We used a machine-learned model to estimate what the named method would give for every value below; these are not calculations or measurements. Some random noise has been added.

The surrogate r²SCAN prediction for the relaxed interfacial work of separation of TiN(001) on HfSi(111) with B at an areal density of 4.1 nm^-2 where the two meet (remark: not checked against measurements) is about 1.6 J/m².
The surrogate r²SCAN value of the segregation energy for the Mo interstitial placed at the Er2Pt-on-Si(100) interface (remark: an idealized interface) is -1.9 eV.
If you need the relaxed work of separation (cost per unit area of detaching the film, with the impurity on the more favourable face) for the Ag(111)/NiGe(111) junction incorporating 9.8 atoms of Cl per square nanometre (remark: not checked against measurements), surrogate r²SCAN gives 0.98 J/m².
Checked the surrogate HSE06 binding energy Eb for neutral pair from neutral constituents (isolated defects minus complex) for the H_O-W_Be complex in bromellite (BeO) and got 4.36 eV.
The predicted interfacial work of separation for ε-TaN-type TaN(10-11) covered first with F at a coverage of 0.17 ML and then with TiN(001) (remark: this method has passed no lab check, and failed one on pairs that react), using surrogate r2SCAN+rVV10, is about 1.2 J/m².
Surrogate r²SCAN puts the bulk-to-interface transfer energy (dopant energy at the best interface site minus that in the semiconductor) for interstitial Mn at the buried interface of Ru2Si (Co2Si type)-covered SiGe(100) (remark: an idealized interface) at -2.35 eV.
As for Co(0001) in contact with VB(111) across an interface containing N at a coverage of 0.50 ML (remark: not checked against measurements), the work of separation (relaxed, with the impurity staying on whichever surface gives the lower energy) with surrogate r²SCAN comes out at 3.1 J/m².
